{"formula": "Mg11Bi10Sb2S23(121)", "sg": "Pm", "xc": "an ML model of the study of adsorption in HSE06+D4 (starting from r2SCAN's structures)", "hydrogen adsorption energy E_ads at the HSE06-D4 level [eV]": 0.03}
{"formula": "LiGaSn2(BO3)4", "sg": "R-3", "case": "neutral O vacancy, O-rich", "xc": "ML-DFT-r2SCAN", "formation energy E_f [eV]": 5.11}
{"formula": "cubic Ta(110)/rhombohedral TeO3(11-20), coincidence cell 2", "xc": "ML-r2SCAN+rVV10", "remark": "this method failed a lab check", "work of separation (WoS) [J m-2]": 6.82}
{"formula": "Zn2MgN2", "sg": "P-3m1", "case": "point defect Co_Mg", "xc": "ML-r2SCAN with HSE06 band edges", "remark": "further charges may be stable", "(0/−) thermodynamic transition level above the valence band edge [eV]": 1.53}
{"formula": "BaGeS2", "sg": "Pmc21", "xc": "ML-r2SCAN+rVV10", "electron effective mass m* [m₀]": 0.44}
{"formula": "Ir3Ni8Co3In3Al5", "sg": "P21/c", "xc": "ML-DFT-r2SCAN", "modulus of rigidity (G) [GPa]": 76}
{"formula": "V2MgS4", "sg": "I4122", "xc": "ML-r2SCAN and r2SCAN+rVV10", "εs": 12.5}
{"formula": "NiAl(110)/C-ended antiperovskite-type Ti3AlC(001)", "xc": "ML-r2SCAN+rVV10", "remark": "this method failed a lab check", "interfacial cleavage energy [J m-2]": 3.04}
{"formula": "Ta5Te6(0001)", "sg": "P63/mcm", "xc": "ML-DFT-r2SCAN", "surface energy per unit area [J m-2]": 0.63}
{"formula": "In3Hf2Sc7Sr2Te2O2N", "sg": "P4mm", "xc": "ML-DFT-r2SCAN", "predicted band gap Eg [eV]": 0.00}
{"formula": "In0.25Ga0.75As0.75Sb0.25/In0.25Ga0.75As0.3125P0.6875 on AlP(110)", "xc": "ML-HSE06 + spin-orbit coupling", "remark": "this method failed a lab check", "conduction band step from In0.25Ga0.75As0.75Sb0.25 to In0.25Ga0.75As0.3125P0.6875 [eV]": 0.42}
{"formula": "Pd host with Sb solute at T = 700 K", "xc": "ML-DFT-r2SCAN", "grain boundary segregation free energy [eV]": -0.35}
{"formula": "WTi9N4", "sg": "P42/n", "xc": "ML-DFT-r2SCAN", "formation energy [eV atom⁻¹]": -1.20}
{"formula": "glassy Hf24.3Zr5Ge4O66.7", "xc": "ML-DFT-r2SCAN", "remark": "a learned potential made the glass", "zero-frequency dielectric constant": 18.3}
{"formula": "a-SiO2/a-HfO2 heterostructure with a ternary oxide interlayer of 75 cation% Y and 25 cation% V", "xc": "ML-DFT-r2SCAN", "remark": "a learned potential made the glass; this method failed a lab check; the HfO2 is largely crystalline", "threshold voltage shift [V]": -0.314}
{"formula": "Pd(111)/N-ended TaN(10−12) (tungsten carbide type)", "xc": "ML-r2SCAN+rVV10", "remark": "this method failed a lab check", "interfacial cleavage energy [J m-2]": 2.37}
{"formula": "Al2Pd3Nb3(21-30)", "sg": "P63/mcm", "xc": "ML-DFT-r2SCAN", "surface energy per unit area [J m-2]": 2.14}
{"formula": "ScNaO2(10-14)", "sg": "R-3m", "xc": "ML-r2SCAN+rVV10", "surface energy per unit area [J m-2]": 1.01}
{"formula": "Zn2PtBa", "sg": "R3m", "xc": "ML-DFT-r2SCAN", "predicted band gap Eg [eV]": 0.00}
{"formula": "cubic InTe(100) on rhombohedral GaBO3(10-14)", "xc": "ML-r2SCAN+rVV10 with HSE06 band edges", "remark": "this method failed a lab check", "Schottky barrier to the conduction band [eV]": 1.79}
{"formula": "La0.5Y0.5Al0.5Sc0.5O3/SrGeO3 on La0.5Y0.5Al0.5Sc0.5O3(001)", "xc": "an ML model of a dielectric-dependent hybrid + spin-orbit coupling", "remark": "this method failed a lab check", "conduction band step from La0.5Y0.5Al0.5Sc0.5O3 to SrGeO3 [eV]": -3.92}
{"formula": "amorphous Hf44Ta30Al26 oxide", "xc": "ML-r2SCAN with HSE06's shift", "remark": "a learned potential made the glass; this method failed a lab check", "predicted optical band gap Eg from the Tauc plot [eV]": 4.96}
{"formula": "Rh3MgO6", "sg": "R3m", "xc": "ML-r2SCAN+rVV10", "formation energy [eV atom⁻¹]": -1.31}
{"formula": "junction between GaAs and In0.5Al0.5As0.75Sb0.25, pseudomorphic on InP(001)", "xc": "ML-HSE06 + spin-orbit coupling", "remark": "this method failed a lab check", "conduction band step from GaAs to In0.5Al0.5As0.75Sb0.25 [eV]": 0.35}